Task: estimate the ML-HSE06 result for Al on Mg's site in MgBeSn2P4 [I-4] (remark: further charges may be stable).
Answer: (1+/0) charge transition level above the VBM 1.9 eV

Task: estimate the ML-r²SCAN with HSE06 band edges result for substitutional F on the O site ($\mathrm{F_{O}}$) in Ba$_{3}$O$_{12}$Sn$_{4}$Sr [I2$_{1}$2$_{1}$2$_{1}$] (remark: further charges may be stable).
Answer: (1+/0) charge transition level above the VBM 3.0 eV

Task: estimate the ML-HSE06 result for substitutional Cl on the S site ($\mathrm{Cl_{S}}$) in Be$_{2}$MgS$_{3}$ [Cc] (remark: further charges may be stable).
Answer: (1+/0) charge transition level above the VBM 3.9 eV

Q: What does ML-r²SCAN with HSE06 band edges give for substitutional La on the Ca site ($\mathrm{La_{Ca}}$) in CaO$_{4}$Zn$_{3}$ [Cm] (remark: further charges may be stable)?
A: The (1+/0) charge transition level above the VBM is 3.0 eV.

Task: estimate the ML-r²SCAN with HSE06 band edges result for substitutional Cr on the Ag site ($\mathrm{Cr_{Ag}}$) in Ag$_{2}$Al$_{2}$S$_{3}$Se [C2] (remark: further charges may be stable).
Answer: (1+/0) charge transition level above the VBM 1.4 eV

Task: estimate the ML-r²SCAN with HSE06 band edges result for substitutional Si on the Ga site ($\mathrm{Si_{Ga}}$) in Ag$_{2}$AlGaS$_{4}$ [I$\bar{4}$] (remark: further charges may be stable).
Answer: (1+/0) charge transition level above the VBM 2.6 eV

Task: estimate the ML-HSE06 result for substitutional S on the O site ($\mathrm{S_{O}}$) in BeO [P6$_{3}$mc] (remark: further charges may be stable).
Answer: (1+/0) charge transition level above the VBM 1.8 eV

Task: estimate the ML-r²SCAN+rVV10 with HSE06 band edges result for substitutional S on the P site ($\mathrm{S_{P}}$) in Mg$_{2}$P$_{2}$Sr [P$\bar{3}$m1] (remark: further charges may be stable).
Answer: (1+/0) charge transition level above the VBM 2.1 eV

Task: estimate the ML-HSE06 result for substitutional Hf on the Y site ($\mathrm{Hf_{Y}}$) in O$_{3}$ScY [Ibca] (remark: further charges may be stable).
Answer: (1+/0) charge transition level above the VBM 5.0 eV

Q: What does ML-r²SCAN with HSE06 band edges give for substitutional Al on the Ge site ($\mathrm{Al_{Ge}}$) in GeHf$_{3}$O$_{8}$ [P$\bar{4}$3m] (remark: further charges may be stable)?
A: The (1+/0) charge transition level above the VBM is 0.8 eV.

Task: estimate the ML-HSE06 result for substitutional Cl on the S site ($\mathrm{Cl_{S}}$) in sodalite-type Mg$_{4}$N$_{12}$P$_{6}$S (remark: further charges may be stable).
Answer: (1+/0) charge transition level above the VBM 4.4 eV

Q: What does ML-r²SCAN with HSE06 band edges give for substitutional F on the O site ($\mathrm{F_{O}}$) in AlCuO$_{2}$ [I$\bar{4}$2d] (remark: further charges may be stable)?
A: The (1+/0) charge transition level above the VBM is 2.0 eV.

Q: What does ML-r²SCAN with HSE06 band edges give for interstitial H in MoO3 [Pna21] (remark: further charges may be stable)?
A: The (1+/0) charge transition level above the VBM is 2.9 eV.

Q: What does ML-r²SCAN with HSE06 band edges give for substitutional N on the Sn site ($\mathrm{N_{Sn}}$) in AsPSnZn [I2$_{1}$2$_{1}$2$_{1}$] (remark: further charges may be stable)?
A: The (1+/0) charge transition level above the VBM is 0.6 eV.

Q: What does ML-r²SCAN with HSE06 band edges give for interstitial Na in Na3La3PaS8 [R-3m] (remark: further charges may be stable)?
A: The (1+/0) charge transition level above the VBM is 1.9 eV.

Q: What does ML-HSE06 give for an O vacancy ($\mathrm{Vac_{O}}$) in LaO$_{4}$V [Cmcm] (remark: further charges may be stable)?
A: The (1+/0) charge transition level above the VBM is 3.9 eV.

Q: What does ML-HSE06 give for substitutional F on the S site ($\mathrm{F_{S}}$) in Cu$_{3}$S$_{4}$V [P$\bar{4}$3m] (remark: further charges may be stable)?
A: The (1+/0) charge transition level above the VBM is 0.4 eV.

Task: estimate the ML-HSE06 result for substitutional W on the As site ($\mathrm{W_{As}}$) in As$_{2}$BaMg$_{2}$ [P$\bar{3}$m1] (remark: further charges may be stable).
Answer: (1+/0) charge transition level above the VBM 0.6 eV

Task: estimate the ML-r²SCAN+rVV10 with HSE06 band edges result for substitutional Ba on the K site ($\mathrm{Ba_{K}}$) in AuK$_{2}$P [Cmcm] (remark: further charges may be stable).
Answer: (1+/0) charge transition level above the VBM 1.5 eV

Task: estimate the ML-r²SCAN with HSE06 band edges result for a H interstitial ($\mathrm{H_{i}}$) in HgTe$_{2}$Zn [Pmn2$_{1}$] (remark: further charges may be stable).
Answer: (1+/0) charge transition level above the VBM 0.8 eV

Task: estimate the ML-r²SCAN+rVV10 with HSE06 band edges result for substitutional F on the S site ($\mathrm{F_{S}}$) in AsS$_{2}$Sb$_{2}$ [C2/m] (remark: further charges may be stable).
Answer: (1+/0) charge transition level above the VBM 0.6 eV

Q: What does ML-DD-RSH-CAM give for Li on Ca's site in Ca3In2Si3O12 [Ia-3d] (remark: further charges may be stable)?
A: The (1+/0) charge transition level above the VBM is 1.1 eV.

Q: What does ML-r²SCAN with HSE06 band edges give for substitutional Sb on the Sn site ($\mathrm{Sb_{Sn}}$) in Sn$_{2}$Sr$_{3}$ [P4$_{3}$2$_{1}$2] (remark: further charges may be stable)?
A: The (1+/0) charge transition level above the VBM is 0.7 eV.

Q: What does ML-r²SCAN with HSE06 band edges give for antisite Hg on the Ag sublattice ($\mathrm{Hg_{Ag}}$) in Ag$_{2}$HgS$_{4}$Ti [I$\bar{4}$2m] (remark: further charges may be stable)?
A: The (1+/0) charge transition level above the VBM is 1.5 eV.

Task: estimate the ML-HSE06 result for substitutional Fe on the Cu site ($\mathrm{Fe_{Cu}}$) in CuGePS [R3m] (remark: further charges may be stable).
Answer: (1+/0) charge transition level above the VBM 0.5 eV

Task: estimate the ML-HSE06 result for a native O interstitial ($\mathrm{O_{i}}$) in As$_{2}$CaHfO$_{8}$ [P$\bar{1}$] (remark: further charges may be stable).
Answer: (1+/0) charge transition level above the VBM 1.9 eV

Task: estimate the ML-HSE06 result for antisite N on the In sublattice ($\mathrm{N_{In}}$) in Al$_{3}$InN$_{4}$ [Pm] (remark: further charges may be stable).
Answer: (1+/0) charge transition level above the VBM 1.8 eV

Q: What does ML-r²SCAN with HSE06 band edges give for F on O's site in BaLa2ZnO5 [I4/mcm] (remark: further charges may be stable)?
A: The (1+/0) charge transition level above the VBM is 4.6 eV.

Q: What does ML-HSE06 give for antisite Se on the Sr sublattice ($\mathrm{Se_{Sr}}$) in PbSe$_{4}$Sr$_{3}$ [I$\bar{4}$3m] (remark: further charges may be stable)?
A: The (1+/0) charge transition level above the VBM is 0.5 eV.

Q: What does ML-r²SCAN with HSE06 band edges give for O vacancy in H25C25N3O3 [P-1] (remark: further charges may be stable)?
A: The (1+/0) charge transition level above the VBM is 0.6 eV.

Q: What does ML-HSE06 give for Ge vacancy in BeGeP2 [I-42d] (remark: further charges may be stable)?
A: The (1+/0) charge transition level above the VBM is 0.4 eV.

Q: What does ML-r²SCAN with HSE06 band edges give for substitutional Al on the Be site ($\mathrm{Al_{Be}}$) in Be$_{4}$CdO$_{5}$ [C2/m] (remark: further charges may be stable)?
A: The (1+/0) charge transition level above the VBM is 4.3 eV.